Estimates, from a fitted model

Columns: ML-estimated bulk modulus [GPa]; ML-estimated enthalpy of formation ΔH_f [eV per atom]
Nb2MgCu3O9: 110 -2.10
Sm2CaAl2O7: 170 -3.65
RbNa7Ge8: 21 -0.21
Ir0.15Ag0.85: 130 0.13
Ba2Cu3Cl2Se4: 40 -1.28
Ge7Cu12: 120 -0.02
Ru7Li: 260 0.03
Sn0.8Ge0.2F2: 20 -2.28
Mo5In3: 160 0.11
Mn0.98Mg0.01Ca0.009Dy0.001CO3: 110 -1.87
K2Mn3Nb2O10H2: 80 -2.27
Tb2YSb2P: 71 -1.42
V2Yb8Si6O29: 160 -3.42
Zr3Bi: 90 -0.45
NbSe2I2Br2: 14 -0.56
Ca4Si2O7(OH)2: 77 -3.03